Within ML-r2SCAN+U, CsGaMnF6 [P-1] is found to have a hole mass of 23.9 m₀.

Within ML-r2SCAN+rVV10, a neutral magnesium monovacancy (V_{Mg}) in Li₂MgSi₄Se₂S₂ [P-3m1] (under magnesium-rich conditions) is found to have an E_form of 3.31 eV.

Within ML-HSE06 with spin–orbit coupling, AgBe₂InSe₄ [Cm] is found to have a conduction-band effective mass of 0.213 m₀.

Within ML-r2SCAN+rVV10, a Cmc2₁ Cs₂Se₃(010)/I-42d ZnSnAs₂(110) junction (remark: this method failed a lab check) is found to have a work of separation (WoS) of 0.39 J m⁻².